Machine-learning estimates, not calculations

compound & functional & remark & W$_{sep}$ [J m⁻²] \\
\hline
cubic BaNbO$_{3}$(100)/Pu2C3-type Y$_{2}$C$_{3}$(100) interface & ML-predicted r²SCAN+rVV10 & - & 2.14 \\
cubic ScSb(100)/face-centered cubic Pd(111) interface & ML-predicted r²SCAN+rVV10 & - & 2.91 \\
monoclinic Nb$_{2}$Se$_{3}$(10$\bar{1}$)/B1 NaH(100) interface & ML-predicted r²SCAN+rVV10 & this method failed a lab check: work of separation & 0.59 \\
I4/mmm VNi3(001) on Pnma Ca2Sn(100) & ML-predicted r²SCAN+rVV10 & this method failed a lab check: work of separation & 1.97 \\
Pm-3n W(111) on Fm-3m Ir(111) & ML-predicted r²SCAN+rVV10 & - & 6.38 \\
L12 ScRh$_{3}$(110)/rhombohedral KErTe$_{2}$(10$\bar{1}$4) interface & ML-predicted r²SCAN+rVV10 & this method failed a lab check: work of separation & 1.77 \\
tetragonal Hf$_{5}$Te$_{4}$(110)/cubic HoTe(100) interface & ML-predicted r²SCAN+rVV10 & - & 0.81 \\
Pm-3n V3Si(110) on Fm-3m CsH(100) & ML-predicted r²SCAN+rVV10 & this method failed a lab check: work of separation & 1.02 \\
R-3m CuGaO2(01-12) on I-42d AgGaS2(101) & ML-predicted r²SCAN+rVV10 & - & 0.98 \\
Cmcm ZrSi2(001) on Fm-3m Rh2P(110) & ML-predicted r²SCAN+rVV10 & - & 3.46 \\
Fm-3m Cu(111) on I-42m V3S(100) & ML-predicted r²SCAN+rVV10 & - & 2.9 \\
P42/mnm CrO2(110) on P6/mmm FeSn(10-10) & ML-predicted r²SCAN+rVV10 & - & 1.3 \\